| Compound | Space group | Method | Elastic modulus c44 [GPa] |
|---|---|---|---|
| orthorhombic Cu(AsF6)F | Imma | ML-r2SCAN | 7.8 |
| rhombohedral NbSI | R3m | ML-r2SCAN+rVV10 and HSE06 | 18.3 |
| tetragonal Ta5O4 | I4/m | ML-r2SCAN | 116.0 |
| tetragonal V4Sb | I4/m | ML-r2SCAN | 89.9 |
| Y2Au2Al | P4/mbm | ML-r2SCAN | 44.2 |
| Sr2OsIr | R3m | ML-r2SCAN+rVV10 | 1.5 |
| orthorhombic SrMgO2 | Pnma | ML-r2SCAN | 58.8 |
| tetragonal ordered Ba0.6Sr0.4Zn4Ag2 | I4/mmm | ML-r2SCAN | 19.3 |
| Sc7Al4Cu3Ag2Ru | Im-3m | ML-r2SCAN | 64.1 |
| monoclinic Tl2V12GePd2PtC6 | C2 | ML-r2SCAN | 74.6 |
| monoclinic ordered Ba0.25Sr1.75Mo0.125W0.875O4 | P2 | ML-r2SCAN+U | 56.8 |
| rhombohedral TiSnS3 | R-3 | ML-r2SCAN+rVV10 | 11.8 |
| tetragonal Cs11Ag11H22S3Cl2O3 | P4/nmm | ML-r2SCAN+rVV10 | 9.8 |
| tetragonal Ca2FeGa8 | P4/mmm | ML-r2SCAN | 44.9 |
| Cs3VCl7 | P4/mbm | ML-r2SCAN+U | 10.1 |
| Zr4MgRu | Cmmm | ML-r2SCAN | 60.8 |
| SrCu7F12 | Im-3 | ML-r2SCAN | 16.0 |
| tetragonal Y6NbCuRh | P-42m | ML-r2SCAN+rVV10 | 26.2 |
| tetragonal BeAl3FeCu6N | P4/mmm | ML-r2SCAN | 99.5 |
| AlNi3Mo2Ru4Cl2 | P31m | ML-r2SCAN | 23.8 |
| colusite Cu13Ge3MoS16 | - | ML-r2SCAN | 45.1 |
| monoclinic ZrSnSe3S | Cc | ML-r2SCAN | 14.3 |
| tetragonal Ca2RhZn3Ir4 | P-4m2 | ML-r2SCAN | 40.6 |
| hexagonal SmRu2 | P63/mmc | ML-r2SCAN | 28.4 |
| rhombohedral Mg3Mn2Ga2AgPt14 | R3 | ML-r2SCAN | 70.4 |
| monoclinic Zn11Ag6SbAu3 | C2/m | ML-r2SCAN | 29.5 |
| tetragonal Ca14Mn2Zn4Co5 | P4/mmm | ML-r2SCAN | 20.9 |
| orthorhombic ZnTiNi | Imma | ML-r2SCAN | 81.7 |
| monoclinic Zn4RhAu | C2/c | ML-r2SCAN | 46.2 |
| Ba2AuAlF6 | C2/m | ML-r2SCAN | 20.0 |
| orthorhombic LaAl2In2Pd8Au5 | Amm2 | ML-r2SCAN | 37.3 |
| orthorhombic Zn3PtGa | Cmcm | ML-r2SCAN | 42.2 |